Approximate values from a learned model for materials that may not exist (not calculations)

Sc<sub>6</sub>Rh<sub>2</sub>Sn (space group Immm) / ML-DFT-r2SCAN / reflectance at a wavelength of 550 nm: 50 %
BaPdCu (space group P6<sub>3</sub>/mmc) / ML-r²SCAN+rVV10 / reflectance at a wavelength of 550 nm: 43 %
Ti<sub>6</sub>Zn<sub>5</sub>Si<sub>4</sub>Ag<sub>5</sub> (space group Amm2) / ML-DFT-r2SCAN / reflectance at a wavelength of 550 nm: 51 %
CaInSn<sub>4</sub> (space group P2<sub>1</sub>/m) / ML-DFT-r2SCAN / reflectance at a wavelength of 550 nm: 77 %
Mn<sub>3</sub>Cl<sub>2</sub>Se<sub>8</sub> (space group C2/m) / ML-DFT-r2SCAN / reflectance at a wavelength of 550 nm: 36 %
Au7AgGe2 (space group I4/mmm) / ML-DFT-r2SCAN / reflectance at a wavelength of 550 nm: 68 %
La3Pt2Al3 (space group P-62m) / ML-DFT-r2SCAN / reflectance at a wavelength of 550 nm: 58 %
HfYPd<sub>2</sub> (space group P4/mmm) / ML-DFT-r2SCAN / reflectance at a wavelength of 550 nm: 50 %
BaCu2Zn (space group R-3m) / ML-DFT-r2SCAN / reflectance at a wavelength of 550 nm: 62 %
YPtGe2 (space group Cmcm) / ML-DFT-r2SCAN / reflectance at a wavelength of 550 nm: 49 %
Zr<sub>4</sub>C<sub>2</sub>P (space group R-3m) / ML-DFT-r2SCAN / reflectance at a wavelength of 550 nm: 40 %
K<sub>3</sub>Sc<sub>7</sub>Zr<sub>3</sub>S<sub>15</sub> (space group Cm) / ML-DFT-r2SCAN / reflectance at a wavelength of 550 nm: 14 %
Yb<sub>2</sub>Pd<sub>3</sub>Ga<sub>9</sub> (space group C2/c) / ML-DFT-r2SCAN / reflectance at a wavelength of 550 nm: 62 %
CoNi<sub>2</sub>Si<sub>6</sub> (space group C2/c) / ML-DFT-r2SCAN / reflectance at a wavelength of 550 nm: 44 %
Y15Si2Ge12Se2S3 (space group P-6m2) / ML-DFT-r2SCAN / reflectance at a wavelength of 550 nm: 42 %
Mg<sub>5</sub>N<sub>2</sub>Tl<sub>2</sub> (space group P-1) / ML-DFT-r2SCAN / reflectance at a wavelength of 550 nm: 50 %